Estimates for ideal, clean interfaces

Crystal; Functional; Work of separation per unit area [J/m^2]
orthorhombic Bi2TeO6(010)/orthorhombic AlInN2(010) [wurtzite (10-10)] interface; estimated r²SCAN+rVV10; 1.53